Estimated by a model fitted to DFT

- ZrSiS (001)/TaON (100) interface: ML-estimated r2SCAN+rVV10 (remark: this method failed a lab check: work of separation) work of separation 1.34 J/m²
- CuPd (110)/ZnWO4 (010) stack: ML-estimated r2SCAN+rVV10 (remark: this method failed a lab check: a work of adhesion's change between two substrates) work of separation 0.92 J/m²
- TaN (10-11) [P-62m]/YScO3 (100) interface: ML-estimated r2SCAN+rVV10 (remark: this method failed a lab check: work of separation) work of separation 2.17 J/m²
- Cmc21 Rb2S3(010) on Pm-3m K3AuO(110): ML-estimated r2SCAN+rVV10 work of separation 0.37 J/m²
- Nb2Se9 (001)/K2Te (110) interface: ML-estimated r2SCAN+rVV10 work of separation 0.35 J/m²
- Al (111)/BaWO4 (101) stack: ML-estimated r2SCAN+rVV10 (remark: this method failed a lab check: a work of adhesion's change between two substrates) work of separation 0.58 J/m²
- Sc2Si2O7 (010)/ε-GaSe (0001) interface: ML-estimated r2SCAN+rVV10 work of separation 0.37 J/m²
- MgB9N (0001)/Cr2O3 (01-12) interface: ML-estimated r2SCAN+rVV10 work of separation 2.19 J/m²
- RuAl (110)/MoSi2 (101) stack: ML-estimated r2SCAN+rVV10 (remark: this method has passed no lab check, and failed one on pairs that react) work of separation 4 J/m²
- PrB6 (111)/Ti3InN (111) interface: ML-estimated r2SCAN+rVV10 work of separation 3.54 J/m²
- Na (111)/hexagonal MoTe2 (0001) interface: ML-estimated r2SCAN+rVV10 (remark: this method failed a lab check: work of separation) work of separation 0.56 J/m²
- cubic NbN (100)/BaMg2Sb2 (10-11) interface: ML-estimated r2SCAN+rVV10 (remark: this method failed a lab check: work of separation) work of separation 0.91 J/m²
- CuAl2 (110)/ZrN (100) interface: ML-estimated r2SCAN+rVV10 work of separation 1.94 J/m²
- Mo (111)/SrTiO3 (100) interface: ML-estimated r2SCAN+rVV10 (remark: this method failed a lab check: work of separation) work of separation 2.34 J/m²
- P6/mmm TaB2(10-12) on Cmcm BaPd(010): ML-estimated r2SCAN+rVV10 work of separation 2.26 J/m²
- Cmc21 Bi2SiO5(110) on Fm-3m Mg2Si(110): ML-estimated r2SCAN+rVV10 work of separation 1.85 J/m²
- RuAl (100)/YMg (100) interface: ML-estimated r2SCAN+rVV10 work of separation 4.28 J/m²
- Ti4O5 (001)/FeRh (100) interface: ML-estimated r2SCAN+rVV10 work of separation 3.46 J/m²
- BaAg2 (112)/Ag (100) interface: ML-estimated r2SCAN+rVV10 work of separation 1.67 J/m²
- RbLaO2 (10-14)/HfGeTe4 (010) interface: ML-estimated r2SCAN+rVV10 work of separation 0.36 J/m²
- NiB (110)/ZrTe2 (0001) interface: ML-estimated r2SCAN+rVV10 work of separation 1.08 J/m²
- NbIr (101)/Sr4As2O (001) interface: ML-estimated r2SCAN+rVV10 (remark: this method failed a lab check: work of separation) work of separation 1.82 J/m²
- Ti5Si3 (10-10)/Ti9Se2 (010) interface: ML-estimated r2SCAN+rVV10 work of separation 3.21 J/m²
- Be (0001)/PdGe (101) interface: ML-estimated r2SCAN+rVV10 work of separation 2.51 J/m²